- Zn₂GeB₂O₇ [P4̄2₁m], (100) slab, from the bulk band edges: ML-DFT (r2SCAN) ionization energy 7.89 eV